Within ML-r²SCAN, Sc2NiPd9 in P4/mmm is found to have a states at the Fermi level of 0.74 per eV per atom.